# Properties predicted by machine learning for materials that may not exist

intermetallic NbCrBe14 in Cmmm by ML-r²SCAN → formation energy -0.07 eV atom⁻¹
intermetallic Sr9Gd2Pt6Au13 in P2 by ML-GGA-PBEsol → formation energy -0.75 eV atom⁻¹
Mo5SiN6 in C2/m by ML-r²SCAN → formation energy -0.44 eV atom⁻¹
C5H6ClN3O3 in P21/c by ML-HSE → formation energy -0.30 eV atom⁻¹
SrGa3Zn3CrO12 in R3 by ML-r2SCAN+U → formation energy -1.88 eV atom⁻¹
HfMg3Sc4InSnRh2 in Amm2 by ML-r²SCAN → formation energy -0.56 eV atom⁻¹
NaEu2Nb3Rh8Sn5 in P4/mmm by ML-r2SCAN+rVV10 → formation energy -0.58 eV atom⁻¹
intermetallic Hf2NiNb3 in R-3m by ML-GGA-PBEsol → formation energy -0.11 eV atom⁻¹